Estimates, from a fitted model

For the model, Ba₂BNbO₆ gets an ML-estimated Vickers hardness H_V of 4.93 GPa.

For the model, Rb₂CuF₄ gets an ML-estimated Vickers hardness H_V of 0.454 GPa.